Surrogate-model predictions for materials that may not exist (not first-principles results):

Within ML-r²SCAN, UNbN2 in R-3m, No. 166 is found to have an E_f of -1.42 eV per atom. Within an ML model of a dielectric-dependent hybrid with spin–orbit coupling, the KSb0.5Nb0.5O3/Ag0.5K0.5TaO3 heterojunction on K0.5Na0.5Ta0.25Nb0.75O3(001) (remark: this method failed a lab check) is found to have a conduction band lineup (second layer measured from the first layer) of -0.54 eV. LaMg2Co6Ni3 in P6_3mc, No. 186 was studied in ML-r²SCAN, where its intraband plasma frequency equals 3.06 eV. Sr2Al(SiO3)F5 in P2_1/c, No. 14 was studied in ML-r²SCAN, where its effective mass of a hole (m*h) equals 10.3 m0. Within ML-r²SCAN, amorphous Ti89P11 (remark: a learned potential made the glass) is found to have a formation energy of -0.22 eV per atom. The (211) surface plane of Rh2ZrSn in I4/mmm, No. 139 was studied in ML-GGA-PBEsol, where its surface formation energy equals 1.76 J/m2. Cs3KNa3LiB20O34 in P2/c, No. 13 was studied in ML-r2SCANh, where its static k value equals 5.45. Within ML-r2SCAN+rVV10 with HSE06 band edges, a NiAl(110)/MgAl2O4(001) stack is found to have an electron Schottky barrier of 3.29 eV. Zn in dilute solid solution in Fe in P6_3/mmc, No. 194 was studied in ML-r2SCAN+rVV10, where its dissolution energy from the elemental solute equals 0.15 eV. CaAl2Te4 in Cccm, No. 66 was studied in ML-r²SCAN, where its ε_inf equals 7.08. La3Sc2Al2Ga3N10 in P-1, No. 2 was studied in ML-r²SCAN, where its me* equals 1.11 m0. Within ML-r2SCAN with HSE06 band edges, YCu2 on O-terminated diamond(111) (remark: this method failed a lab check) is found to have an electron Schottky barrier of 4.45 eV.